Ca₂Zn₂As₂O (I4/mmm), temperature: 300 K by ML-r²SCAN → lattice thermal conductivity along [001] 2.55 W/mK
CoCaO₃ (Pbcm), temperature: 300 K by ML-r²SCAN → lattice thermal conductivity along [001] 8.4 W/mK
Ag₄MnCa₃Br₁₂ (Cm), temperature: 300 K by ML-r2SCAN+U+rVV10 → lattice thermal conductivity along [001] 0.49 W/mK
YI₃O₉ (P6₃), temperature: 300 K by ML-r²SCAN → lattice thermal conductivity along [001] 1.04 W/mK
Rb2Zn3Te4 (Ibam), at 300 K by ML-r²SCAN → lattice thermal conductivity along [001] 0.62 W/mK
pyroxene MnSrGe₂O₆, temperature: 300 K by ML-r2SCAN+U → lattice thermal conductivity along [001] 5.5 W/mK
CdBaO₂ (P4/mmm), temperature: 300 K by ML-r²SCAN → lattice thermal conductivity along [001] 2.55 W/mK
RbYNpF8 (P1), at 300 K by ML-r²SCAN → lattice thermal conductivity along [001] 1.14 W/mK